# Output of a DFT surrogate (not simulated directly)

Q: What does ML-r2SCAN, quasi-harmonic to first order give for Sc2ZrAlN [P4/mmm]?
A: The mean linear thermal expansion at 300 K by r2SCAN is 8 10⁻⁶/K.

Task: estimate the ML-r2SCAN+rVV10, quasi-harmonic to first order result for Sr4Ca7MgAg4N4 [P-31m].
Answer: mean linear thermal expansion at 300 K by r2SCAN 16 10⁻⁶/K

Q: What does ML-r2SCAN, quasi-harmonic to first order give for TmNbO4 [C2/c]?
A: The mean linear thermal expansion at 300 K by r2SCAN is 9 10⁻⁶/K.

Q: What does ML-r2SCAN, quasi-harmonic to first order give for ScCu10IO8 [P1]?
A: The mean linear thermal expansion at 300 K by r2SCAN is 7 10⁻⁶/K.

Task: estimate the ML-r2SCAN result for Fe3Rh3Si2 [R3m].
Answer: mean linear thermal expansion at 300 K 10 ppm/K

Task: estimate the ML-r2SCAN, quasi-harmonic to first order result for K4TeMo2O10 [P-3m1].
Answer: mean linear thermal expansion at 300 K by r2SCAN 24 10⁻⁶/K

Task: estimate the ML-r2SCAN+rVV10, quasi-harmonic to first order result for Fe4Mo3 [Cm].
Answer: mean linear thermal expansion at 300 K by r2SCAN 8 10⁻⁶/K

Task: estimate the ML-r2SCAN result for NiCu3 [Pm-3m].
Answer: mean linear thermal expansion at 300 K 13 ppm/K

Q: What does ML-r2SCAN, quasi-harmonic to first order give for LaAl5InN7 [P-6]?
A: The mean linear thermal expansion at 300 K by r2SCAN is 4 10⁻⁶/K.

Task: estimate the ML-r2SCAN, quasi-harmonic to first order result for LaZrFe8B2 [P6/mmm].
Answer: mean linear thermal expansion at 300 K by r2SCAN 9 10⁻⁶/K

Task: estimate the ML-r2SCAN, quasi-harmonic to first order result for HfZn6Ge2O12 [P-3m1].
Answer: mean linear thermal expansion at 300 K by r2SCAN 7 10⁻⁶/K

Q: What does ML-r2SCAN+rVV10 give for In2MoSeS4 [I-4]?
A: The mean linear thermal expansion at 300 K is 7 ppm/K.

Q: What does ML-r2SCAN, quasi-harmonic to first order give for Pd2Zn [Pnma]?
A: The mean linear thermal expansion at 300 K by r2SCAN is 14 10⁻⁶/K.

Task: estimate the ML-r2SCAN, quasi-harmonic to first order result for Sc3N [I4/mmm].
Answer: mean linear thermal expansion at 300 K by r2SCAN 8 10⁻⁶/K

Task: estimate the ML-r2SCAN, quasi-harmonic to first order result for MgAg2Ga4 [Imm2].
Answer: mean linear thermal expansion at 300 K by r2SCAN 21 10⁻⁶/K

Task: estimate the ML-r2SCAN, quasi-harmonic to first order result for HfZr2InC [P-6m2].
Answer: mean linear thermal expansion at 300 K by r2SCAN 7 10⁻⁶/K